Surrogate-model predictions

Compound; Method; Remark; Work of separation [J/m^2]
hexagonal MoS2(0001) deposited on BeSiN2(100); ML-r²SCAN+rVV10; -; 0.43
Ni3S2(01-12) deposited on BaCl2(100); ML-r²SCAN+rVV10; this method failed a lab check: work of separation; 0.67
hexagonal CdS(11-20) deposited on P2O5(100); ML-r²SCAN+rVV10; -; 0.14
TaTe4(100) deposited on BaNb4O6(001); ML-r²SCAN+rVV10; -; 0.84
Ti4O5(101) deposited on TeO2(110); ML-r²SCAN+rVV10; this method failed a lab check: work of separation; 3.93
Cmce Ga(100) on Cmcm YGe(010); ML-r²SCAN+rVV10; -; 1.91
interface between Au(001) and Ti-ended Mn5Si3-structured Ti5Si3(10−11); ML-r²SCAN+rVV10; this method has passed no lab check, and failed one on pairs that react; 3.66
I4/m Nb5Se4(110) on Pm-3m LuPd(100); ML-r²SCAN+rVV10; -; 2.26
interface between Cd(0001) and rutile-structured MgF2(110); ML-r²SCAN+rVV10; this method failed a lab check: a work of adhesion's change between two substrates; 0.35
ScTe(10-11) deposited on Pd(111); ML-r²SCAN+rVV10; -; 3.68
InN(11-20) deposited on LaYO3(001); ML-r²SCAN+rVV10; -; 1.66
TiRe(100) deposited on Bi2Te2S(0001); ML-r²SCAN+rVV10; this method failed a lab check: work of separation; 2.04
interface between Ir(001) and wurtzite-structured GaN(11−20); ML-r²SCAN+rVV10; this method failed its lab check; 2.75
Pca21 PtGeSe(010) on Cmc21 Sr2Nb2O7(010); ML-r²SCAN+rVV10; -; 0.31
Fm-3m ScB12(110) on Fd-3m Ca2Ta2O7(110); ML-r²SCAN+rVV10; this method failed a lab check: work of separation; 1.7
I4/mmm In(110) on P-3m1 CaMg2Bi2(0001); ML-r²SCAN+rVV10; this method failed a lab check: work of separation; 0.73